{"compound": "ordered AgIn0.5Ga0.5", "space_group": "R3m, No. 160", "system": "neutral Ag-site vacancy, Ag-rich limit", "method": "ML-r2SCAN meta-GGA", "formation enthalpy [eV]": 0.23}
{"compound": "Zn3Fe4Ir4W2", "space_group": "Pm-3m, No. 221", "system": "neutral Fe-site vacancy, Fe-rich limit", "method": "ML-r2SCAN meta-GGA", "formation enthalpy [eV]": 1.00}
{"compound": "tetragonal Nb5Ge3", "system": "neutral Ge-site vacancy, Ge-rich limit", "method": "ML-r2SCAN meta-GGA", "formation enthalpy [eV]": 2.67}
{"compound": "MgCrO4", "space_group": "P2/c, No. 13", "system": "neutral Mg-site vacancy, Mg-rich limit", "method": "ML-r2SCAN meta-GGA", "formation enthalpy [eV]": 8.80}